# Properties predicted by machine learning (not calculations)

With ML-HSE06, we obtain for O5 Si2 Ti1 (space group Cm, no. 8) a predicted band gap of 1.8 eV.